Estimates for ideal, clean interfaces

a cubic Fe(100)/tetragonal NbAs(001) junction was studied in surrogate r²SCAN+rVV10, where its work of separation equals 4.2 J/m².

Within surrogate r²SCAN+rVV10, Im-3m Cs(110) on C2/m CuAl(11-2) is found to have a work of separation of 0.9 J/m².